Estimates, from a fitted model

Columns: ML-estimated highest optical phonon frequency [cm^-1]; ML-estimated bulk modulus [GPa]
Sr$_{2}$Fe$_{0.97}$Te$_{0.89}$O$_{5.8}$H$_{0.2}$ is 879 152
AlDyLi$_{3}$B$_{5}$O$_{12}$ is 1416 80
Ba2NaClO6 is 843 72
DySbS$_{4}$ is 392 47.8
Pb$_{2}$MnF$_{8}$ [Pna2$_{1}$, orthorhombic] is 618 44.2
Ca$_{0.97}$Eu$_{0.03}$B$_{6}$ is 1311 161
Sr2CuSi2O7 [P-421m] is 1035 100
WCu$_{2}$MgO$_{6}$ is 869 115
DyNO4 [I41/amd] is 1343 90
RuLi$_{2}$S$_{3}$ is 427 54
LiBr$_{0.96}$Cl$_{0.04}$ is 186 26.8
LiMo6S8 is 461 82
Pb2NiTeO6 is 730 120
Ag$_{3}$ZrYbF$_{10}$ is 561 67
NiKC$_{2}$ is 1945 34.7
Nb$_{2}$LaSb$_{5}$S$_{20}$ is 463 23.2